Predictions of a model fitted to DFT for materials that may not exist:

Calculations on tetragonal C10H6Cl6CoAs2 (space group P-4b2, #117) with ML-r2SCAN+rVV10 (remark: without LO-TO splitting) yield a highest phonon wavenumber at q = 0 (without LO–TO splitting) of 2987 cm⁻¹.